Estimated by a model fitted to DFT

Compound	Space group	System	Functional	Migration barrier [eV]
tetragonal titanium(IV) oxide (TiO₂)	P4₂/mnm, No. 136	H hopping between interstitial positions, rutile, charge state -1	ML-predicted DFT-HSE06	0.94
tetragonal tin(II) oxide (SnO)	P4/nmm, No. 129	vanadium hopping between interstitial positions, tetragonal, charge state +4	estimated DFT-r2SCAN	1.11
GeO2	P42/mnm	Pt migration by the interstitial mechanism, rutile, charge 0	estimated DFT-HSE06	0.9
trigonal lanthanum sesquioxide (La₂O₃)	P3̄m1, No. 164	Pd hopping between interstitial positions, hexagonal, charge state 0	estimated DFT-HSE06	0.63
cubic gallium monoarsenide (GaAs)	F4̄3m, No. 216	Sr hopping between interstitial positions, zinc-blende, charge state +2	surrogate DFT-r2SCAN	1.52
cubic aluminium arsenide (AlAs)	F4̄3m, No. 216	S hopping between interstitial positions, zinc-blende, charge state +2	ML-DFT-r2SCAN	1.29
cubic magnesium monoxide (MgO)	Fm3̄m, No. 225	O-vacancy-assisted migration of O-site Te, rock-salt, charge state +2	ML-estimated DFT-r2SCAN	3.13
cubic cadmium(II) telluride (CdTe)	F4̄3m, No. 216	Be hopping between interstitial positions, zinc-blende, charge state +2	ML-DFT-r2SCAN	0.67
cubic boron nitride (BN)	F4̄3m, No. 216	Br hopping between interstitial positions, zinc-blende, charge state +1	surrogate DFT-r2SCAN	1.64
hexagonal tungsten(IV) sulfide (WS₂)	P6₃/mmc, No. 194	Mo hopping between interstitial positions, bulk 2H, charge state +3	ML-estimated DFT-HSE06	1.6
cubic carborundum (SiC)	F4̄3m, No. 216	Ca hopping between interstitial positions, 3C, charge state +2	ML-predicted DFT-r2SCAN	2.03
YOF	R-3m	Mn migration by the interstitial mechanism, rhombohedral, charge +2	ML-DFT-r2SCAN	2.04
cubic ordered Si₀.₅Ge₀.₅	F4̄3m, No. 216	Pd hopping between interstitial positions, ordered zinc-blende, charge state +1	ML-DFT-HSE06	0.31
cubic diindium trioxide (In₂O₃)	Ia3̄, No. 206	H hopping between interstitial positions, bixbyite, charge state -1	ML-DFT-r2SCAN	1.36
rhombohedral lithium metatantalate (LiTaO₃)	R3c, No. 161	Br hopping between interstitial positions, rhombohedral, charge state +1	estimated DFT-HSE06	1.06
cubic carbon (C)	Fd3̄m, No. 227	B hopping between interstitial positions, diamond-cubic, charge state +3	ML-DFT-r2SCAN	1.37
GaP	F-43m	N migration by the vacancy mechanism, zinc-blende, on P's site, paired with a vacancy of P, charge -1	surrogate DFT-r2SCAN	2.63
cubic cobalt disilicide (CoSi₂)	Fm3̄m, No. 225	Si-vacancy-assisted migration of Si-site Nb, fluorite-type	surrogate DFT-r2SCAN	2.11
monoclinic aluminum(III) oxide (Al₂O₃)	C2/m, No. 12	Cu hopping between interstitial positions, θ-phase, charge state +2	surrogate DFT-r2SCAN	0.28
Si	Fd-3m	Mn migration by the vacancy mechanism, diamond-cubic, on Si's site, paired with a vacancy of Si, charge +1	ML-DFT-r2SCAN	1.38
cubic platinum (Pt)	Fm3̄m, No. 225	Pt-vacancy-assisted migration of Pt-site Na, fcc	estimated DFT-r2SCAN	1.61
cubic indium monophosphide (InP)	F4̄3m, No. 216	S hopping between interstitial positions, zinc-blende, charge state -2	surrogate DFT-r2SCAN	1.12
CaF2	Fm-3m	Co migration by the interstitial mechanism, fluorite-type, charge +3	ML-estimated DFT-r2SCAN	2.19
monoclinic gallium sesquioxide (Ga₂O₃)	C2/m, No. 12	Ba hopping between interstitial positions, β-phase, charge state +2	ML-predicted DFT-r2SCAN	1.09
LaAlO3	R-3c	Co migration by the interstitial mechanism, rhombohedral, charge 0	ML-estimated DFT-r2SCAN	1.39
trigonal silicon(IV) oxide (SiO₂)	P3₂21, No. 154	O-vacancy-assisted migration of O-site F, α-quartz, charge state +3	estimated DFT-r2SCAN	3.16
TiN	Fm-3m	Ta migration by the vacancy mechanism, rock-salt, on N's site, paired with a vacancy of N	ML-DFT-r2SCAN	3.82
cubic zinc monoselenide (ZnSe)	F4̄3m, No. 216	Zn-vacancy-assisted migration of Zn-site In, zinc-blende, charge state -1	estimated DFT-HSE06	1.55
cubic nickel disilicide (NiSi₂)	Fm3̄m, No. 225	Si-vacancy-assisted migration of Si-site Sb, fluorite-type	estimated DFT-r2SCAN	1.72
orthorhombic yttrium(III) fluoride (YF₃)	Pnma, No. 62	N hopping between interstitial positions, orthorhombic, charge state +1	ML-predicted DFT-r2SCAN	1
tetragonal strontium titanium trioxide (SrTiO₃)	I4/mcm, No. 140	Al hopping between interstitial positions, tetragonal, charge state +1	surrogate DFT-r2SCAN	1.22
AlN	P63mc	Sr migration by the vacancy mechanism, wurtzite, on Al's site, paired with a vacancy of Al, charge -4	ML-predicted DFT-r2SCAN	2.88